# Neural-network predictions for real and hypothetical materials

We ran ML-r2SCAN+rVV10 on Cu3Au(111)/YB6(111) (remark: this method failed a lab check) and found that its ideal work of separation is 1.94 J/m^2.

When Cu(001)/polar orthorhombic hafnia-type ZrO2(110) is calculated with ML-r2SCAN+rVV10 (remark: this method failed a lab check), the ideal work of separation is 1.40 J/m^2.

When Ga(010) on Pt2Si(101) (ThH2 structure) is calculated with ML-r2SCAN+rVV10 (remark: this method failed a lab check), the ideal work of separation is 2.45 J/m^2.

When La(111)/TaC(110) is calculated with ML-r2SCAN+rVV10 (remark: this method failed a lab check), the ideal work of separation is 3.96 J/m^2.

When W(110)/IrO2(100) is calculated with ML-r2SCAN+rVV10 (remark: this method failed a lab check), the ideal work of separation is 4.81 J/m^2.

We ran ML-r2SCAN+rVV10 on Ta(110)/MoO2(100) (remark: this method failed a lab check) and found that its ideal work of separation is 3.28 J/m^2.

We ran ML-r2SCAN+rVV10 on Cu3Au(111)/Al-terminated Ta2AlC(0001) (remark: this method failed a lab check) and found that its ideal work of separation is 3.38 J/m^2.

We ran ML-r2SCAN+rVV10 on Pb(001)/Mo-terminated MoB2(0001) (remark: this method failed a lab check) and found that its ideal work of separation is 2.53 J/m^2.

We ran ML-r2SCAN+rVV10 on Sc(0001)/NaCl(001) (remark: this method failed a lab check) and found that its ideal work of separation is 0.45 J/m^2.

We ran ML-r2SCAN+rVV10 on Ir(111)/C-terminated W2C(110) (remark: this method failed a lab check) and found that its ideal work of separation is 3.95 J/m^2.

When Re(0001)/MoB(110) is calculated with ML-r2SCAN+rVV10 (remark: this method failed a lab check), the ideal work of separation is 4.74 J/m^2.

We ran ML-r2SCAN+rVV10 on CuZn(110)/N-terminated Ta2N(−12−11) (remark: this method failed a lab check) and found that its ideal work of separation is 2.65 J/m^2.

When Cd(0001)/Al2SiO5(101) is calculated with ML-r2SCAN+rVV10 (remark: this method failed a lab check), the ideal work of separation is 0.44 J/m^2.

We ran ML-r2SCAN+rVV10 on In(101) on IrO2(100) (rutile structure) (remark: this method failed a lab check) and found that its ideal work of separation is 2.54 J/m^2.

When Bi(0001)/MgTiO3(0001) is calculated with ML-r2SCAN+rVV10 (remark: this method failed a lab check), the ideal work of separation is 0.39 J/m^2.

We ran ML-r2SCAN+rVV10 on CuZn(110) on Al2O3(11−20) (corundum structure) (remark: this method failed a lab check) and found that its ideal work of separation is 0.99 J/m^2.

We ran ML-r2SCAN+rVV10 on Zn(0001)/LiTaO3(10−10) (remark: this method failed a lab check) and found that its ideal work of separation is 0.47 J/m^2.

When Cu(001)/Nb-terminated Nb2AlC(0001) is calculated with ML-r2SCAN+rVV10 (remark: this method failed a lab check), the ideal work of separation is 4.33 J/m^2.

When La(001)/Li2O(111) is calculated with ML-r2SCAN+rVV10 (remark: this method failed a lab check), the ideal work of separation is 0.58 J/m^2.

When Au(111) on Ta2C(01−12) (anti-CdI2 structure) is calculated with ML-r2SCAN+rVV10 (remark: this method failed a lab check), the ideal work of separation is 3.46 J/m^2.

We ran ML-r2SCAN+rVV10 on Au(111)/Li2O(111) (remark: this method failed a lab check) and found that its ideal work of separation is 0.67 J/m^2.

We ran ML-r2SCAN+rVV10 on Pd(111) on NbB(010) (CrB structure) (remark: this method failed a lab check) and found that its ideal work of separation is 4.88 J/m^2.

We ran ML-r2SCAN+rVV10 on Ti(0001)/HfGeO4(001) (remark: this method failed a lab check) and found that its ideal work of separation is 3.75 J/m^2.

We ran ML-r2SCAN+rVV10 on AgMg(110)/NbN(110) (remark: this method failed a lab check) and found that its ideal work of separation is 2.31 J/m^2.

When Ce(001) on ZrO2(001) (tetragonal zirconia structure) is calculated with ML-r2SCAN+rVV10 (remark: this method failed a lab check), the ideal work of separation is 2.04 J/m^2.

We ran ML-r2SCAN+rVV10 on AgMg(110)/KBr(110) (remark: this method failed a lab check) and found that its ideal work of separation is 0.36 J/m^2.

When Re(0001)/BeO(11−20) is calculated with ML-r2SCAN+rVV10 (remark: this method failed a lab check), the ideal work of separation is 0.91 J/m^2.

We ran ML-r2SCAN+rVV10 on Ru(0001)/LaAlO3(10−10) (remark: this method failed a lab check) and found that its ideal work of separation is 1.23 J/m^2.

When Zn(0001) on Ti5Si3(10−10) (Mn5Si3 structure) is calculated with ML-r2SCAN+rVV10 (remark: this method failed a lab check), the ideal work of separation is 2.32 J/m^2.

We ran ML-r2SCAN+rVV10 on Mo(110)/NiGe(111) (remark: this method failed a lab check) and found that its ideal work of separation is 3.84 J/m^2.

We ran ML-r2SCAN+rVV10 on CoAl(110)/MoSi2(110) (remark: this method failed a lab check) and found that its ideal work of separation is 3.92 J/m^2.

When W(110)/MoC(10−10) is calculated with ML-r2SCAN+rVV10 (remark: this method failed a lab check), the ideal work of separation is 6.05 J/m^2.